Estimated by a model fitted to DFT

Formula & Symmetry & Case & Theory & Remark & Result \\
\hline
anatase TiO2 & - & Li occupying one Ti site and F occupying one O site on neighbouring sites & estimated HSE06 & - & binding energy (positive if they attract) (Fermi level at the host's own trapped hole's level) 0.35 eV \\
β-Si3N4 & P63/m & O at an interstitial site in the first coordination shell of Al on the Si sublattice & estimated HSE06 & - & neutral complex dissociation energy 0.73 eV \\
wurtzite GaN & - & complex of Ag replacing a Ga atom and a F interstitial & ML-predicted HSE06 & shallow levels aren't counted & 0/-1 ionization level above the VBM 0.83 eV \\
monoclinic HfO2 & - & La atom occupying a Hf site paired with P at an O site & surrogate HSE06 & - & binding energy (attraction positive) for La_Hf(-1) + P_O(+3) → La_Hf–P_O(+2) 1.3 eV \\
rhombohedral perovskite LaAlO3 & - & arsenic on the lanthanum site paired with beryllium substituting for lanthanum & ML-estimated HSE06 & shallow levels aren't counted & +3/+2 charge-state transition energy above the VBM 0.48 eV \\
HfZrO4 & Pc & 1NN complex of Fe at a site normally held by Zr with C substituting for O, an ordered alloy & ML-estimated HSE06 & shallow levels aren't counted & transition level above valence band (+4/+2) 2.57 eV \\
wurtzite ZnO & - & Fe at a Zn site paired with Te in place of one O atom & ML-estimated HSE06 & shallow levels aren't counted & ε(+2/+1) above the valence band maximum 0.38 eV \\
silicon & - & Pt on the Si site beside a Pd_Si substitution & estimated HSE06 & shallow levels aren't counted & 0/-1 level relative to the VBM 0.83 eV \\